A fitted model's guesses for materials that may not exist (not simulated directly):

ML-r2SCAN predicts that Mg2NiRuAs2 (Ibam) has a predicted energy band gap of 0.00 eV.